Estimates from a network trained on simulations (not calculations):

[ML-DFT (r2SCAN)] melt-quenched amorphous Sb3Se52Te24Ti21 (remark: a learned potential made the glass): static dielectric constant = 23.5
[ML-DFT (r2SCAN)] melt-quenched amorphous Si0.41B0.36Bi0.16Zr0.07O1.74 (remark: a learned potential made the glass): static dielectric constant = 6.68
[ML-DFT (r2SCAN)] melt-quenched amorphous Hf0.77B0.23O1.885 (remark: a learned potential made the glass): static dielectric constant = 15.7
[ML-DFT (r2SCAN)] melt-quenched amorphous Sn0.48Nb0.3Zn0.15Zr0.07O2 (remark: a learned potential made the glass): static dielectric constant = 17.3
[ML-DFT (r2SCAN)] melt-quenched amorphous Ti0.86Nb0.14O2.07 (remark: a learned potential made the glass): static dielectric constant = 31.8
[ML-DFT (r2SCAN)] melt-quenched amorphous Sc0.6Ca0.34Hf0.06O1.36 (remark: a learned potential made the glass): static dielectric constant = 17.7
[ML-DFT (r2SCAN)] amorphous Li54Si46 oxide (remark: a learned potential made the glass): static dielectric constant = 6.30
[ML-DFT (r2SCAN)] melt-quenched amorphous B0.93Hf0.07O1.535 (remark: a learned potential made the glass): static dielectric constant = 4.23
[ML-DFT (r2SCAN)] melt-quenched amorphous Zn0.61In0.31Ga0.08O1.195 (remark: a learned potential made the glass): static dielectric constant = 13.8
[ML-DFT (r2SCAN)] amorphous Ti70Si23Al7 oxide (remark: a learned potential made the glass): static dielectric constant = 17.1
[ML-DFT (r2SCAN)] melt-quenched amorphous As13Ga41Ge27S19 (remark: a learned potential made the glass): static dielectric constant = 18.2
[ML-DFT (r2SCAN)] melt-quenched amorphous Hf0.75La0.14Si0.11O1.93 (remark: a learned potential made the glass): static dielectric constant = 18.0
[ML-DFT (r2SCAN)] amorphous 36.2Al2O3·34.8HfO2·20.3SiO2·8.7Sc2O3 (remark: a learned potential made the glass): static dielectric constant = 11.2
[ML-DFT (r2SCAN)] melt-quenched amorphous Al0.43Si0.36Te0.21OxNy (N/(N+O) = 0.13) (remark: a learned potential made the glass): static dielectric constant = 8.3
[ML-DFT (r2SCAN)] melt-quenched amorphous Ge0.8Ba0.2OxNy (N/(N+O) = 0.5) (remark: a learned potential made the glass): static dielectric constant = 11.5
[ML-DFT (r2SCAN)] amorphous Sb45In7Se48 (remark: a learned potential made the glass): static dielectric constant = 32.9
[ML-DFT (r2SCAN)] amorphous Si73Al23Ba4 oxynitride with 34% N (remark: a learned potential made the glass): static dielectric constant = 6.85
[ML-DFT (r2SCAN)] melt-quenched amorphous Ti0.51La0.35Ga0.14O1.755 (remark: a learned potential made the glass): static dielectric constant = 23.4
[ML-DFT (r2SCAN)] melt-quenched amorphous Se45Zr55 (remark: a learned potential made the glass): static dielectric constant = 19.3
[ML-DFT (r2SCAN)] melt-quenched amorphous Hf0.68Ti0.14Sr0.11Ta0.07O1.925 (remark: a learned potential made the glass): static dielectric constant = 19.0
[ML-DFT (r2SCAN)] melt-quenched amorphous Si0.5B0.5OxNy (N/(N+O) = 0.85) (remark: a learned potential made the glass): static dielectric constant = 6.89
[ML-DFT (r2SCAN)] amorphous 56.6Bi2O3·20.4Ta2O5·23ZrO2 (remark: a learned potential made the glass): static dielectric constant = 26.7
[ML-DFT (r2SCAN)] amorphous Si57Ta43 oxide (remark: a learned potential made the glass): static dielectric constant = 8.0
[ML-DFT (r2SCAN)] melt-quenched amorphous Mg0.73Zr0.27O1.27 (remark: a learned potential made the glass): static dielectric constant = 14.6